{"formula": "Rh₃Ge₂Sb", "sg": "P6/mmm, no. 191", "xc": "ML-PBEsol + spin-orbit coupling", "phonon-limited resistivity at 300 K [μΩ cm]": 17}
{"formula": "PdGaSbO6", "sg": "P21", "xc": "ML-HSE06 hybrid DFT", "electronic permittivity": 5.7}
{"formula": "antimony", "sg": "R3̄m, no. 166", "case": "dilute Mg dopant", "xc": "ML-r2SCAN+rVV10", "heat of solution from its element [eV]": 0.0}
{"formula": "PbTi₃O₇", "sg": "C2, no. 5", "case": "(111̄)-oriented surface", "xc": "ML-r2SCAN meta-GGA", "ionization energy [eV]": 6.4}